# Neural-network predictions for materials that may not exist

ML-DFT-r2SCAN predicts that a (20-1) slab of ZnSc2Se4 in #12 has a HCOO adsorption energy (r2SCAN) of -0.86 eV.
ML-RPBE predicts that a (10-12) slab of Ca2YP2 in #164 has a DFT-RPBE adsorption energy E_ads of H of -0.55 eV.
ML-RPBE predicts that a (0001) slab of Pt2Bi3 in #164 has an E_ads of OH (RPBE) of 0.62 eV.
ML-RPBE predicts that a (113) slab of Rh2Ni7Ge3 in #123 has a DFT-RPBE adsorption energy E_ads of O of 0.31 eV.
ML-DFT-r2SCAN predicts that the (100) surface of Ho6Mn23 in Fm-3m has an O adsorption energy (r2SCAN) of -3.21 eV.
ML-DFT-r2SCAN gives a (001) slab of CuLaS2O8 in #15 a H adsorption energy (r2SCAN) of 0.82 eV.
ML-RPBE predicts that a (01-14) slab of La12TlGe8Si3 in #164 has a DFT-RPBE adsorption energy E_ads of N of -1.16 eV.
ML-DFT-r2SCAN predicts that a (101) slab of xenotime-type LuAsO4 has a H adsorption energy (r2SCAN) of 0.76 eV.
an ML model of the study of adsorption in HSE06 (starting from r2SCAN+rVV10's structures) gives a (100) slab of Ag2HgSnTe2Se2 in #5 a DFT-HSE06 adsorption energy of atomic oxygen of 2.00 eV.
ML-RPBE predicts that a (001) slab of Au7PdZn6Te in #99 has a DFT-RPBE adsorption energy E_ads of N of 2.29 eV.
ML-RPBE predicts that the (111) surface of PaIn3 in Pm-3m has an E_ads of OH (RPBE) of -1.26 eV.
ML-DFT-r2SCAN predicts that a (10-10) slab of TbRh5Sn in #194 has a NH3 adsorption energy (r2SCAN) of -1.07 eV.